Values estimated by a neural network for possibly hypothetical materials.

With ML-r2SCAN+rVV10, we obtain for tetragonal ordered Mg₀.₅Zn₀.₅Se (I4̄2d) (300 K) a coherence contribution to lattice thermal conductivity in percent of 1.1.
Calculations on orthorhombic Y₄TiSi₂O₉H₆ (Cmcm) (300 K) with ML-DFT-r2SCAN yield a coherence contribution to lattice thermal conductivity in percent of 9.9.
With ML-r2SCAN+U, we obtain for monoclinic RbYV₂O₇ (P2/c) (300 K) a coherence contribution to lattice thermal conductivity in percent of 32.2.
With ML-DFT-r2SCAN, we obtain for Tl2InTaS5 (Pc) (at 300 K) a coherence contribution to lattice thermal conductivity in percent of 33.6.
With ML-DFT-r2SCAN, we obtain for orthorhombic Ga₂TiO₅ (Cmc2₁) (300 K) a coherence contribution to lattice thermal conductivity in percent of 23.9.
Calculations on orthorhombic K₃AuSi₄ (Pmmn) (300 K) with ML-DFT-r2SCAN yield a coherence contribution to lattice thermal conductivity in percent of 13.9.
Calculations on trigonal RuW₁₈S₃₅ (P3m1) (300 K) with ML-DFT-r2SCAN yield a coherence contribution to lattice thermal conductivity in percent of 0.9.
Calculations on trigonal KBeZn₂(BO₃)₂F (P3̄1c) (300 K) with ML-DFT-r2SCAN yield a coherence contribution to lattice thermal conductivity in percent of 16.5.
With ML-r2SCAN+rVV10, we obtain for rhombohedral CdGa₂Se₂S₂ (R3̄m) (300 K) a coherence contribution to lattice thermal conductivity in percent of 1.1.
With ML-r2SCAN+rVV10, we obtain for hexagonal WSeS (tungsten sulfoselenide) (P6₃mc) (300 K) a coherence contribution to lattice thermal conductivity in percent of 0.0.
With ML-DFT-r2SCAN, we obtain for tetragonal ordered Mg₂Sn₀.₅Si₀.₅ (P4/mmm) (300 K) a coherence contribution to lattice thermal conductivity in percent of 3.5.
With ML-DFT-r2SCAN, we obtain for orthorhombic Y₂TaBi₅O₁₃ (Imma) (300 K) a coherence contribution to lattice thermal conductivity in percent of 40.9.
Calculations on Ba2WO2(PO4)2 (P-1) (at 300 K) with ML-DFT-r2SCAN yield a coherence contribution to lattice thermal conductivity in percent of 30.7.
With ML-r2SCAN+rVV10, we obtain for monoclinic Ba₆Zr₃Sn₆Te₈O₁₆ (C2) (300 K) a coherence contribution to lattice thermal conductivity in percent of 17.4.
With ML-r2SCAN+U, we obtain for rhombohedral MgMn₂SrO₆ (R3) (300 K) a coherence contribution to lattice thermal conductivity in percent of 6.6.
With ML-r2SCAN+rVV10, we obtain for K2CuP (Cmcm) (at 300 K) a coherence contribution to lattice thermal conductivity in percent of 7.6.
Calculations on monoclinic Bi₂In₄Se₉ (P2₁/m) (300 K) with ML-r2SCAN+rVV10 yield a coherence contribution to lattice thermal conductivity in percent of 37.4.
With ML-DFT-r2SCAN, we obtain for Mg2ZnS3 (Imm2) (at 300 K) a coherence contribution to lattice thermal conductivity in percent of 1.0.
With ML-r2SCAN+rVV10, we obtain for monoclinic K₂MgHfSe₄ (P2/m) (300 K) a coherence contribution to lattice thermal conductivity in percent of 10.2.
With ML-DFT-r2SCAN, we obtain for triclinic Sr₁₂Mg₈Cu₅O₂₅ (P1̄) (300 K) a coherence contribution to lattice thermal conductivity in percent of 19.3.
Calculations on monoclinic Ce₅Ru₂O₁₂ (C2/m) (300 K) with ML-DFT-r2SCAN yield a coherence contribution to lattice thermal conductivity in percent of 4.8.
With ML-r2SCAN+U, we obtain for MnAs2Se4 (P42/mbc) (at 300 K) a coherence contribution to lattice thermal conductivity in percent of 11.4.
Calculations on triclinic C₁₈H₁₂F₄ (P1̄) (300 K) with ML-r2SCAN+rVV10 yield a coherence contribution to lattice thermal conductivity in percent of 12.9.
With ML-r2SCAN+rVV10, we obtain for monoclinic ErH₂₁C₁₉S₂BrO (P2₁/m) (300 K) a coherence contribution to lattice thermal conductivity in percent of 23.6.
With ML-DFT-r2SCAN, we obtain for trigonal SrMg₂B₃₀C₆N₂₄ (P3̄) (300 K) a coherence contribution to lattice thermal conductivity in percent of 2.5.
With ML-DFT-r2SCAN, we obtain for Zn5O2(PO4)2 (P-1) (at 300 K) a coherence contribution to lattice thermal conductivity in percent of 30.4.
Calculations on orthorhombic Rb₂Pt₃Se₄ (Fmmm) (300 K) with ML-r2SCAN+rVV10 yield a coherence contribution to lattice thermal conductivity in percent of 6.1.
With ML-DFT-r2SCAN, we obtain for cubic CuAlBi₄Se₈ (F4̄3m) (300 K) a coherence contribution to lattice thermal conductivity in percent of 23.5.
With ML-DFT-r2SCAN, we obtain for monoclinic Li₂ZnGeO₄ (lithium zinc germanate) (Pc) (300 K) a coherence contribution to lattice thermal conductivity in percent of 2.0.
Calculations on monoclinic Ga₅CuAsH₃Se₁₀ (C2/c) (300 K) with ML-DFT-r2SCAN yield a coherence contribution to lattice thermal conductivity in percent of 18.2.
Calculations on orthorhombic LiTiTlO₄ (Pnma) (300 K) with ML-r2SCAN+U yield a coherence contribution to lattice thermal conductivity in percent of 24.8.
Calculations on orthorhombic Sr₂MgBiAs (Cmc2₁) (300 K) with ML-r2SCAN+rVV10 yield a coherence contribution to lattice thermal conductivity in percent of 3.8.